Throughout this document, values are a machine-learned model's estimates of what the named functional would produce, not calculations or measurements. Some random noise has been added.

For interstitial Fe added to a single C4V defect in diamond cubic Si (Fd-3m, cubic), the attachment energy (one extra neutral interstitial joining a neutral cluster, positive if bound) at the surrogate HSE06 hybrid DFT level of theory is 1.4 eV.
Entry for the Fe_i–Na_i center in zinc-blende Si0.5Ge0.5 (an ordered alloy): surrogate HSE06 hybrid DFT association energy for neutral pair from neutral constituents (positive = bound) = 0.72 eV.
Here the binding energy (positive if they attract) (between neutral defects) for Sc incorporated on the Si sublattice neighboring a Zr interstitial (Sc(Si)–Zr(i)) in zinc-blende SiGe (F-43m, alloy in an ordered configuration) is given by surrogate HSE06 hybrid DFT as 2.6 eV.
The short answer is that the surrogate HSE06 hybrid DFT attachment energy (one extra neutral interstitial joining a neutral cluster, positive if bound) for a complex of one vacancy and one Te on adjoining lattice sites in Si with a single Cl interstitial attached is about 3.44 eV.
For reference, the surrogate HSE06 hybrid DFT binding energy of the complex (positive = bound) for neutral pair from neutral constituents for the palladium-molybdenum pair (Pd_Si–Mo_i) in diamond cubic silicon (Fd-3m, #227) is 2.0 eV.
The value we adopt for the surrogate HSE06 hybrid DFT binding energy (positive if they attract) (between neutral defects) of the (S_i–Au_i) defect complex in zinc-blende SiGe (compositionally ordered alloy) is 1.1 eV.
Within the surrogate HSE06 hybrid DFT approximation, the trapping energy (energy released when the neutral cluster binds one more neutral interstitial) for the N_i defect trapped by the dopant-decorated vacancy Sn4V in diamond cubic Si (No. 227) takes the value 2.3 eV.
Surrogate HSE06 hybrid DFT | the complex formed when one S atom in an interstitial position joins a vacancy whose nearest neighbours include one Al in Si (remark: all defects neutral) | incremental interstitial binding energy | 5.4 eV
Note on the Br_Si–Na_Ge complex in zinc-blende SiGe (F-43m, no. 216, compositionally ordered alloy): complex binding energy (neutral defects, positive means attraction) with surrogate HSE06 hybrid DFT is 3.2 eV.
The predicted complex binding energy for neutral defects (positive means attraction) for Al on Si's site next to H on Ge's site in zinc-blende SiGe (F-43m, an ordered alloy), using surrogate HSE06 hybrid DFT, is about 1.2 eV.
With the surrogate HSE06 hybrid DFT functional, the pair binding energy for neutral pair from neutral constituents (positive = bound) for the Te_Ge–Va_Ge pair in α-germanium works out to 2.5 eV.
The surrogate HSE06 hybrid DFT binding energy of the complex (neutral pair from neutral constituents, energy released on pairing) for the complex formed by an interstitial Cu atom and substitutional Mg (Cuᵢ–Mg_Ge) in diamond-cubic germanium (No. 227) is about 2.3 eV.
